These calculated values have been blurred a little, so none is exact.

Approximate r2SCAN | Au migration by the vacancy mechanism in Ti (P63/mmc, hcp, on Ti's site, paired with a vacancy of Ti) | solute-vacancy binding energy (positive when binding is favorable) | about 0.16 eV
The table lists the approximate r2SCAN solute-vacancy binding energy (positive when binding is favorable) for diffusion of the Pd_Rh-V_Rh complex in fcc rhodium metal as about 0.07 eV.
The entry for diffusion of the Co_Ag-V_Ag complex in fcc silver records the approximate r2SCAN solute-vacancy binding energy (positive when binding is favorable) as -0.1 eV.
In approximate r2SCAN, the solute-vacancy binding energy (positive when binding is favorable) associated with diffusion of the Al_Cu-V_Cu complex in fcc copper is 0.1 eV.
The solute-vacancy binding energy (positive when binding is favorable) that approximate r2SCAN assigns to diffusion of the Re_Au-V_Au complex in fcc gold is about 0.1 eV.
With exchange and correlation described by approximate r2SCAN, the solute-vacancy binding energy (positive when binding is favorable) for Zr migration by the vacancy mechanism in Ti (P63/mmc, hcp, on Ti's site, paired with a vacancy of Ti) is about 0.19 eV.
The approximate r2SCAN prediction for the solute-vacancy binding energy (positive when binding is favorable) of diffusion of the Al_Mo-V_Mo complex in bcc molybdenum is 0.13 eV.
Based on approximate r2SCAN, the solute-vacancy binding energy (positive when binding is favorable) for diffusion of the Ag_Nb-V_Nb complex in bcc niobium is estimated at 0.2 eV.
Note on diffusion of the Zr_Al-V_Al complex in fcc aluminum: solute-vacancy binding energy (positive when binding is favorable) with approximate r2SCAN is about 0.20 eV.
Turning to diffusion of the Pd_Ag-V_Ag complex in fcc silver, the approximate r2SCAN solute-vacancy binding energy (positive when binding is favorable) amounts to -0.05 eV.
Note on diffusion of the Cr_Mo-V_Mo complex in bcc molybdenum: solute-vacancy binding energy (positive when binding is favorable) with approximate r2SCAN is 0.0 eV.
